Compound  Space group  Functional  Remark  Result
junction between PbTiO3 and Ca0.5Ba0.5ZrO3 grown on BiSc0.25In0.75O3(001)  -  an ML model of a dielectric-dependent hybrid+SOC  this method failed a lab check  valence band offset of PbTiO3 with respect to Ba0.5Ca0.5ZrO3 1.47 eV
Pt (111)/paratellurite-structured TeO2 (101) interface  -  ML-r2SCAN+rVV10 with HSE06 band edges  -  n-type Schottky barrier height 2.10 eV
amorphous Si0.38B0.38Al0.24O1.69  -  ML-r2SCAN+rVV10  a learned potential made the glass  ΔEf -2.84 eV/atom
BaLaF5  No. 164  ML-r2SCAN+U  -  predicted band gap 6.86 eV
Pd3Ag2Ga  No. 11  ML-DFT-r2SCAN  -  ωp 5.50 eV
SnZnSbF  No. 129  ML-DFT-r2SCAN  without LO-TO splitting  ω_max(Γ) 241 cm^-1
amorphous Si67Al22Ca11 oxynitride with 24% N  -  ML-r2SCAN+rVV10  a learned potential made the glass  ΔEf -2.56 eV/atom
Li4C3NO2  No. 1  ML-r2SCAN+rVV10  -  conduction-band effective mass 1.80 m₀
Mg14NiZn  No. 187  ML-DFT-r2SCAN  -  predicted band gap 0.00 eV
SmSb3Se6  No. 11  ML-r2SCAN+rVV10  -  modulus of elasticity in shear 14.8 GPa
Co2NiAl2  No. 107  ML-DFT-r2SCAN  -  mean linear CTE at room temperature 10.6 10⁻⁶/K
BaSbO2Br  Cmcm  ML-r2SCAN+rVV10, without spin-orbit coupling, over all directions  -  conduction-band effective mass 0.76 m₀